BaLaZnGa$_{13}$Pd$_{2}$ (#156) was studied in ML-r²SCAN, where its states at Fermi level equals 0.33 per eV per atom.
Within ML-r²SCAN, FeRh$_{2}$Pt$_{3}$ (#70) is found to have a states at Fermi level of 1.0 per eV per atom.
Within ML-r²SCAN, Ni12ZnSi3 (P4/mmm) is found to have a states at Fermi level of 0.59 per eV per atom.
Within ML-r²SCAN, Zn$_{14}$Cu$_{10}$Te$_{3}$Pt$_{3}$ (#193) is found to have a states at Fermi level of 0.26 per eV per atom.
Mn2TeAsSe2 (I-4) was studied in ML-r²SCAN, where its states at Fermi level equals 0.20 per eV per atom.
RhGeTe$_{4}$ (#12) was studied in ML-r²SCAN, where its states at Fermi level equals 0.41 per eV per atom.
Within ML-r²SCAN, NbPtAl (#74) is found to have a states at Fermi level of 0.50 per eV per atom.
CaY$_{3}$Rh$_{4}$ (#123) was studied in ML-r²SCAN, where its states at Fermi level equals 0.38 per eV per atom.